Surrogate-model predictions

Formula	Theory	W_sep [J m⁻²]
KSmS2 (10-14) with a PbSe (110) overlayer	surrogate r2SCAN+rVV10	0.46